Within ML-r2SCAN+rVV10, a Pd(110) contact to single-layer WSSe (S side down) is found to have an unrelaxed work of adhesion of 1.5 J m⁻².
monolayer MoSi2N4 on Ag(100) was studied in ML-r2SCAN+rVV10, where its unrelaxed work of adhesion equals 0.4 J m⁻².
Within ML-r2SCAN+rVV10, a Zn(10-10) contact to single-layer PtSe2 is found to have an unrelaxed work of adhesion of 0.5 J m⁻².
Within ML-r2SCAN+rVV10, a TaS2 contact to single-layer α-In2Se3 (tetrahedral In down) is found to have an unrelaxed work of adhesion of 0.3 J m⁻².
an Y(0001) contact to single-layer BiOCl was studied in ML-r2SCAN+rVV10, where its unrelaxed work of adhesion equals 4.9 J m⁻².
a HfSiS contact to single-layer HfS2 was studied in ML-r2SCAN+rVV10, where its unrelaxed work of adhesion equals 0.3 J m⁻².
Within ML-r2SCAN+rVV10, a WSi2(110) contact to single-layer α-In2Se3 (tetrahedral In down) is found to have an unrelaxed work of adhesion of 1.7 J m⁻².
Within ML-r2SCAN+rVV10, a Ti(10-10) contact to single-layer h-BN is found to have an unrelaxed work of adhesion of 1.6 J m⁻².
Within ML-r2SCAN+rVV10, monolayer WSSe (Se side down) on Au(110) is found to have an unrelaxed work of adhesion of 0.7 J m⁻².
Within ML-r2SCAN+rVV10, a ZrSiS contact to single-layer PtSe2 is found to have an unrelaxed work of adhesion of 0.3 J m⁻².
Within ML-r2SCAN+rVV10, monolayer SnSe2 on IrO2(110) is found to have an unrelaxed work of adhesion of 0.7 J m⁻².
Within ML-r2SCAN+rVV10, an Al(110) contact to single-layer PdSe2 is found to have an unrelaxed work of adhesion of 2.0 J m⁻².
a Zr(10-10) contact to single-layer MoTe2 was studied in ML-r2SCAN+rVV10, where its unrelaxed work of adhesion equals 1.8 J m⁻².
Within ML-r2SCAN+rVV10, monolayer PtTe2 on Y(0001) is found to have an unrelaxed work of adhesion of 2.1 J m⁻².
a Ti2CCl2 contact to single-layer BiOBr was studied in ML-r2SCAN+rVV10, where its unrelaxed work of adhesion equals 0.2 J m⁻².
Within ML-r2SCAN+rVV10, a Cu3Au(111) contact to single-layer ZrSe2 is found to have an unrelaxed work of adhesion of 0.9 J m⁻².